Values estimated by a neural network for materials that may not exist (not calculations):

Gd1 O2 Te1 Y1 [No. 82]
functional: ML-r2SCAN shifted to the HSE06 gap
birefringence Δn at long wavelengths: 0.132

Ge3 S2 Se1 [No. 62]
functional: ML-r2SCAN+rVV10 shifted to the HSE06 gap
birefringence Δn at long wavelengths: 0.148